Machine-learning estimates, not calculations

Q: What does ML-predicted HSE06 give for a nearest-neighbor pair of an extra, interstitial Co atom and Ni at a Hf site in m-HfO2 (remark: shallow levels aren't counted)?
A: The 0/-1 level relative to the VBM is 3.4 eV.

Q: What does surrogate HSE06 give for Pt substituting for Si next to a vacancy on the C site in 4H-SiC?
A: The binding energy (positive if they attract) (Pt_Si(-1) + v_C(+2) → Pt_Si–v_C(+1)) is 2.99 eV.

Task: estimate the surrogate HSE06 result for the Sr_Al substitutional defect paired with the Sb_Al substitutional defect at nearest-neighbour distance in α-Al2O3 (remark: shallow levels aren't counted).
Answer: +3/+2 thermodynamic level (from VBM) 0.19 eV

Q: What does estimated HSE06 give for Br on the N site paired with P on the Ga site in alpha-GaN (remark: shallow levels aren't counted)?
A: The depth of the +4/+2 level below the CBM is 1.67 eV.

Q: What does surrogate HSE06 give for Ni on Zr's site next to interstitial F in m-ZrO2?
A: The pair binding energy for a Fermi level at the conduction band's bottom is -0.09 eV.

Q: What does surrogate HSE06 give for the Ga_O-C_i pair in hexagonal La2O3 (remark: shallow levels aren't counted)?
A: The charge transition level (0/-1) below the conduction band minimum is 1.99 eV.

Task: estimate the ML-estimated HSE06 result for a nearest-neighbor pair of substitutional strontium on the silicon sublattice and gallium substituting for silicon in silicon.
Answer: energy gain upon Ga_Si(-1) + Sr_Si(+2) → Ga_Si–Sr_Si(+1) 1.53 eV

Task: estimate the ML-estimated HSE06 result for the nearest-neighbour pair of Mg on the Y sublattice and the Ca-on-Y substitution in bixbyite Y2O3.
Answer: energy released by the reaction Ca_Y(-1) + Mg_Y(-1) → Ca_Y–Mg_Y(-2) -0.16 eV

Q: What does surrogate r2SCAN give for Se atom at an interstitial site with charge +6 in LaAlO3 (rhombohedral)?
A: The energy barrier for diffusion (excluding formation) is 3.28 eV.

Task: estimate the surrogate HSE06 result for substitutional Hf on the Zr site and substitutional Ba on the Zr site on neighbouring sites in zircon-type ZrSiO4.
Answer: binding energy (positive if they attract) (Ba_Zr(-1) + Hf_Zr(0) → Ba_Zr–Hf_Zr(-1)) 0.15 eV

Task: estimate the estimated HSE06 result for iodine migration by the vacancy mechanism in BN in P63/mmc (hexagonal, on N's site, paired with a vacancy of N, charge -1).
Answer: kinetic barrier to long-range diffusion 5.71 eV

Q: What does ML-predicted HSE06 give for a single Li interstitial directly beside Sc occupying one Cu site in cuprite Cu2O?
A: The charge-neutral pair binding energy is -0.01 eV.